Estimates for ideal, clean interfaces

AuZn(110) on Ti₄O₅(100); ML-r2SCAN+rVV10; work per unit area to separate the interface into two free surfaces 2.06 J/m^2
Be(101̄0) on TiRu(111); ML-r2SCAN+rVV10; work per unit area to separate the interface into two free surfaces 5.15 J/m^2
Fm-3m Al(110) on Pm-3m RbGeI3(100); ML-r2SCAN+rVV10 (remark: this method failed a lab check: work of separation); work per unit area to separate the interface into two free surfaces 0.59 J/m^2
Ti₃AlC₂(0001) on Rh₂P(111); ML-r2SCAN+rVV10; work per unit area to separate the interface into two free surfaces 4.4 J/m^2
Ca₃BN₃(110) on triclinic HfZrO₄(001) [baddeleyite (001)]; ML-r2SCAN+rVV10; work per unit area to separate the interface into two free surfaces 1.42 J/m^2
Cu₂ZnSnSe₄(100) on tetragonal BaTiO₃(100); ML-r2SCAN+rVV10; work per unit area to separate the interface into two free surfaces 0.42 J/m^2
Pm-3m LaZn(111) on Pm-3m HoHg(111); ML-r2SCAN+rVV10; work per unit area to separate the interface into two free surfaces 2.57 J/m^2
Cd(101̄0) on DyH₂(110); ML-r2SCAN+rVV10; work per unit area to separate the interface into two free surfaces 1.18 J/m^2
ScN(100) on MgB₄(101); ML-r2SCAN+rVV10; work per unit area to separate the interface into two free surfaces 2.36 J/m^2
R-3m YOF(0001) on Fm-3m Tl2PtCl6(111); ML-r2SCAN+rVV10; work per unit area to separate the interface into two free surfaces 0.41 J/m^2
monoclinic MoO₂(101̄) on MgTi₂O₅(001); ML-r2SCAN+rVV10 (remark: this method failed a lab check: work of separation); work per unit area to separate the interface into two free surfaces 1.84 J/m^2
Cu₃Al(021) on CoGa(111); ML-r2SCAN+rVV10; work per unit area to separate the interface into two free surfaces 3.53 J/m^2
Pm-3m YbIn(110) on Fm-3m Ag(111); ML-r2SCAN+rVV10; work per unit area to separate the interface into two free surfaces 1.98 J/m^2
Fm-3m Au(111) on P63/mcm Ti5Si3(0001); ML-r2SCAN+rVV10; work per unit area to separate the interface into two free surfaces 3.34 J/m^2
NbIr(100) on BaTe₂(101); ML-r2SCAN+rVV10 (remark: this method failed a lab check: work of separation); work per unit area to separate the interface into two free surfaces 2.42 J/m^2
La₂BiO₂(103) on α-W(110); ML-r2SCAN+rVV10; work per unit area to separate the interface into two free surfaces 1.99 J/m^2
GeS(100) on BaTe₂(100); ML-r2SCAN+rVV10; work per unit area to separate the interface into two free surfaces 0.4 J/m^2
P-6m2 TaN(10-10) on R3m NiS(11-20); ML-r2SCAN+rVV10; work per unit area to separate the interface into two free surfaces 0.87 J/m^2
NbB₂(112̄0) on Ru₅Si₃(010); ML-r2SCAN+rVV10; work per unit area to separate the interface into two free surfaces 4.23 J/m^2
TiRu(110) on SiO₂(100) [P4₁2₁2]; ML-r2SCAN+rVV10 (remark: this method failed a lab check: work of separation); work per unit area to separate the interface into two free surfaces 2.81 J/m^2
RuAl(111) on Ba₂ZnBi₂(011); ML-r2SCAN+rVV10 (remark: this method failed a lab check: work of separation); work per unit area to separate the interface into two free surfaces 2.36 J/m^2
CsH(100) on CdTe(110); ML-r2SCAN+rVV10; work per unit area to separate the interface into two free surfaces 0.25 J/m^2
Ni(001) on Si3N4(10−10) (α-silicon nitride structure); ML-r2SCAN+rVV10 (remark: this method failed its lab check); reversible work per unit area to separate the interface into two free surfaces 2.72 J/m^2
Co₃O₄(110) on LaLuO₃(100); ML-r2SCAN+rVV10; work per unit area to separate the interface into two free surfaces 2.59 J/m^2